# Values estimated by a neural network

Y3Ti3PtC2N2 (space group Cm) was studied in ML-r²SCAN, where its intraband plasma energy at the r2SCAN level equals 2.53 eV.

the interface of AlAs$_{0.1875}$Sb$_{0.8125}$ with InAs$_{0.5}$P$_{0.5}$, strained to GaAs (001) was studied in ML-HSE06+SOC (remark: this method failed a lab check), where its VBO (AlAs$_{0.1875}$Sb$_{0.8125}$ − InAs$_{0.5}$P$_{0.5}$) equals 0.52 eV.